Learned estimates of DFT results for materials that may not exist (not simulated directly):

W(100) [Pm-3n]/RbO(011) [Immm] stack by ML-r2SCAN+rVV10 (remark: this method failed a lab check) → work of separation W_sep 1.0 J/m^2
Bi in Cu at 850 K by ML-r²SCAN → free energy change per solute atom on segregation from the bulk to grain boundaries -1.0 eV
Sr7Bi(BO3)6 (space group R-3) by ML-r²SCAN (remark: without LO-TO splitting) → highest-frequency Γ mode without LO–TO splitting 1322 cm⁻¹
Mg5B3 (001) surface (space group I4/mcm) by ML-r²SCAN → surface energy σ 0.7 J/m^2
chalcopyrite magnesium germanium phosphide, P_Mg by ML-r2SCAN with HSE06 band edges (remark: further charges may be stable) → (1+/0) CTL above the VBM 1.2 eV
BaMg2Sb2 (001) surface (space group P-3m1), from the bulk band edges by ML-r2SCAN+rVV10 → valence band maximum below the vacuum level 3.7 eV
a-Si0.77Ta0.23OxNy (N/(N+O) = 0.11) by ML-HSE (remark: a learned potential made the glass) → predicted band gap including tail states 3.9 eV
CaSn3Se4 (space group Pm) by ML-r2SCAN+rVV10 → effective mass of holes 0.24 m₀
Fm-3m Al(111) on C2/c Li3TaO4(001) by ML-r2SCAN+rVV10 with HSE06 band edges (remark: this method failed a lab check) → n-type barrier height 1.5 eV
Sc3Co4Si4 (001) surface (space group Immm) by ML-r²SCAN → surface energy σ 1.9 J/m^2
KW3O6 (space group Cmcm) by ML-r²SCAN → incompressibility 84 GPa
a-C22H23Hf27N28 (2.696 g/cm3) by ML-r²SCAN (remark: a learned potential made the glass) → zero-frequency dielectric constant 16
In2GaAs3 (116) surface (space group I-4m2), from the bulk band edges by ML-r2SCAN+rVV10 → valence band maximum below the vacuum level 5.0 eV
Mn2Mo3P2O17 (010) surface (space group Pbcn) by ML-r2SCAN+U → valence band maximum below the vacuum level 7.7 eV
largely disordered SrMo on amorphous Al2O3 by ML-r²SCAN (remark: a learned potential made the glass) → unrelaxed interfacial separation energy per unit area 3.0 J/m^2
La5Si3/4H-SiC(000-1) by ML-r2SCAN with HSE06 band edges (remark: this method failed a lab check) → n-type barrier height 2.1 eV
MnTi2Te6 (space group P-3m1) by ML-r2SCAN+U+rVV10 (remark: without LO-TO splitting) → highest-frequency Γ mode without LO–TO splitting 266 cm⁻¹
TaSi2B2Rh4F (space group P2_1/m) by ML-r²SCAN → shear modulus 79 GPa
BaIn4O7 (10-11) surface (space group P6_3/m), from the bulk band edges by ML-HSE → valence band maximum below the vacuum level 6.6 eV
Sm2Er3LuO9 (space group Pc) by ML-HSE → static k value 20
YEr3Al3RhS12 (space group Pca2_1) by ML-r²SCAN (remark: without LO-TO splitting) → highest-frequency Γ mode without LO–TO splitting 505 cm⁻¹
Mn7Mo7IrAu8 (001) surface (space group I2_12_12_1) by ML-r²SCAN → work function 4.7 eV
Al2B (space group P-1), single B ↔ Al site swap, charge: 0 by ML-r²SCAN → energy required to interchange two atoms on nearby lattice sites 2.7 eV
a-As55Se45 by ML-r2SCAN+D3 (remark: a learned potential made the glass) → ΔEf 0.0 eV/atom
Cu2GeO4 (space group Fddd), Ge vacancy, in the growth that favours it most by ML-r2SCAN with HSE06 band edges (remark: further charges may be stable) → defect formation enthalpy with the Fermi energy at midgap 5.2 eV
bilayer GaGeTe by ML-r2SCAN+rVV10 (remark: this method failed a lab check) → ideal work of separation 0.25 J/m^2
Ag3RhHfO5 (space group P31m) by ML-r²SCAN → ε∞ 7.0
Ag2Ga2Se3S (space group C2), P on Se's site by ML-r2SCAN with HSE06 band edges (remark: further charges may be stable) → acceptor ionization energy (0/1-) 0.7 eV
tetraindium triselenide (In4Se3) (space group Pnnm) by ML-r2SCAN and r2SCAN+rVV10 → static k value 27
a-C48Hf52 (2.610 g/cm3) by ML-r2SCAN+rVV10 (remark: a learned potential made the glass) → energy of formation -0.4 eV/atom
LaAlO3(100) [Pm-3m]/ZnTe(111)A [F-43m] stack, lattice match 2 by ML-r2SCAN+rVV10 with HSE06 band edges → ΔEv (film relative to the substrate) -2.7 eV
YCuS2(100) [Pnma]/ZnGa2O4(100) [Fd-3m] stack by ML-r2SCAN+rVV10 (remark: this method failed a lab check) → work of separation W_sep 1.8 J/m^2